Estimates, from a fitted model

Columns: ML-estimated θ_D [K]; ML-estimated bulk modulus [GPa]
SrInNiO4 387 140
Y0.2Sc0.8Zn 353 74
Ho0.95Dy0.05 188 41.5
LaNi2P1.34Sn0.66 349 112
Fe0.434Sc0.434Ag2 239 104
Pr0.04Ce0.96Zn0.8Sb2 230 65
Cs0.98Rb0.02CuO2 190 30.3
Os4H7 412 211
Cr1.93Fe0.07GeC 484 177
CaAsRh 295 94
In15Cu5Ge2 207 62
I4/mmm Y11Ge10 358 88
CaGaNi5 380 129
P213 SrPPd 278 83
K2Sr2Nb4SO16 372 65
EuOs4P12 466 181
TiZr4Sn3 305 107
AuC6 392 96
NbFTi 434 148
SrMn3Ge2O8 418 103
Os2As 330 273
LuGe4Rh4 344 169
GdAu5 169 124
V2Au 315 185
Im-3 Pr(Bi3Ru)4 169 79
LuV6In6 338 114
R-3m AlGeTe 225 31.4
Yb2Nd2MgAg2Ge4 261 73
ScBSSeO 256 35.1
In4Ni7As6 264 106
CaCu3Ru4Se12 258 101
Ho5In4Ni1.2Ir0.8 233 76